These calculated values have been blurred a little, so none is exact

At the approximate HSE06 level, C on Si's site next to interstitial H in zinc-blende SiGe in F-43m (an ordered alloy) (remark: C_Si–H_i(+1) can rearrange into a lower defect; C_Si–H_i can rearrange into a lower defect; C_Si(0) can rearrange into a lower defect) shows a binding energy E_b (positive if bound) for C(Si) (q = 0) + H(i) (q = +1) -> (C(Si)–H(i)) (q = +1) of 0.88 eV.
According to approximate HSE06, the nitrogen–nitrogen complex (N(O)–N(O)) in monoclinic indium gallium zinc oxide InGaZnO4 in P2/m (an ordered alloy) has a (+2/+1) thermodynamic transition level below the conduction band edge of 0.82 eV.
At the approximate r2SCAN level, migration of the hafnium interstitial in zinc blende ZnS (charge state +4) (remark: In r2SCAN a form with the displaced host atom further from the guest, or the host further rearranged, lies up to 0.3 eV below the lowest compact form) shows a 3D migration energy barrier E_m of 1.41 eV.
At the approximate HSE06 level, the hafnium–vacancy complex (Hf(In)–V(O)) in bixbyite In2O3 in Ia-3 shows a binding energy E_b (positive if bound) for neutral pair from neutral constituents of -0.91 eV.
According to approximate HSE06, Pt on Si's site next to interstitial C in diamond cubic Si in Fd-3m (remark: Pt_Si–C_i can rearrange into a lower defect; at or just beyond a band edge in HSE06) has a (-1/-2) thermodynamic transition level above the valence band edge of 1.02 eV.
At the approximate HSE06 level, the vacancy–hydrogen complex (V(Al)–H(i)) in sapphire (Al2O3) (remark: v_Al can rearrange into a lower defect) shows a binding energy E_b (positive if bound) for V(Al) (q = -1) + H(i) (q = +1) -> (V(Al)–H(i)) (q = 0) of 2.22 eV.
According to approximate HSE06, the hydrogen–hydrogen complex (H(i)–H(i)) in wurtzite AlN has a binding energy E_b (positive if bound) for neutral pair from neutral constituents of 3.27 eV.
According to approximate r2SCAN, migration of the phosphorus interstitial in rutile TiO2 (charge state +5) (remark: In r2SCAN a form with the displaced host atom further from the guest, or the host further rearranged, lies up to 0.5 eV below the lowest compact form) has a migration barrier along [0 0 1] of 0.91 eV.
According to approximate HSE06, the strontium–tantalum complex (Sr(Hf)–Ta(Hf)) in polar orthorhombic HfO2 in Pca2_1 (remark: some electrons of Sr_Hf–Ta_Hf(-5) may be the host's own; Sr_Hf–Ta_Hf(-5) may not be converged; some electrons of Ta_Hf(-3) may be the host's own) has a binding energy E_b (positive if bound) for Sr(Hf) (q = -2) + Ta(Hf) (q = -3) -> (Sr(Hf)–Ta(Hf)) (q = -5) of -0.21 eV.
According to approximate HSE06, a vacancy of S next to interstitial H in 2H-MoS2 in P63/mmc has a binding energy E_b (positive if bound) for neutral pair from neutral constituents of 2.26 eV.
According to approximate HSE06, Be on Ga's site next to interstitial H in wurtzite GaN in P63mc has a binding energy E_b (positive if bound) for neutral pair from neutral constituents of 4.62 eV.
At the approximate HSE06 level, the aluminum–vacancy complex (Al(Si)–V(Si)) in 4H-SiC (remark: Al_Si–v_Si(-4) may not be converged; Al_Si–v_Si can rearrange into a lower defect) shows a (-3/-4) thermodynamic transition level above the valence band edge of 3.28 eV.